ML estimates for real and hypothetical materials (not calculations):

R3̄m RbYS₂(112̄0)/F4̄3m ScPtSb(100), fit 2 by ML-r2SCAN+rVV10 (remark: this method failed a lab check) -> ideal work of separation (W_sep) 0.94 J/m2
Mg₃PSb (space group Iba2, no. 45) by ML-r2SCAN+rVV10 -> direction-averaged phonon thermal conductivity of the isotopically pure crystal at 300 K from the Boltzmann transport equation with r2SCAN 2.51 W/m·K
IrO₄Ru(101̄) (space group P2₁/c, no. 14) by ML-r2SCAN -> E_surf 1.86 J/m2
Br₂₁Cl₁₀F₅Sr₁₈ (space group Amm2, no. 38) by ML-r2SCAN+rVV10 -> hole effective mass mh* 4.6 m₀
69.6SiO₂–10.5Al₂O₃–19.9ZrO₂ glass (mol%) by ML-r2SCAN+rVV10 (remark: a learned potential made the glass) -> Young's modulus (Y) 76 GPa
O₄ScTa (space group P2/c, no. 13), native scandium interstitial, defect formation energy minimized over growth conditions by ML-r2SCAN with HSE06 band edges (remark: further charges may be stable) -> formation energy (EF = Eg/2) -0.13 eV
Fe₂Mn(101̄0) (space group P6₃/mmc, no. 194) by ML-RPBE -> E_ads of CO (RPBE) -1.62 eV
NiSc₂Y (space group Fm3̄m, no. 225) by ML-r2SCAN -> estimated bandgap 0.00 eV
FeMg₁₄O₁₆Zn (space group P4/mmm, no. 123), at T = 300 K by ML-r2SCAN+U -> lattice thermal conductivity κ_pure of isotopically pure material 26.3 W/m·K
Au₃Ga₅Y₂ (space group Cmc2₁, no. 36) by ML-r2SCAN -> plasma frequency 3.56 eV
RbAuS3 (space group C2/c), (110) surface by ML-r2SCAN -> E_surf 0.16 J/m2
Ge₄O₂₄SSe₃Sr₄ (space group P1̄, no. 2), oxygen vacancy defect by ML-DD-RSH-CAM (remark: further charges may be stable) -> charge-state transition level (0/+1) referenced to the VBM 3.18 eV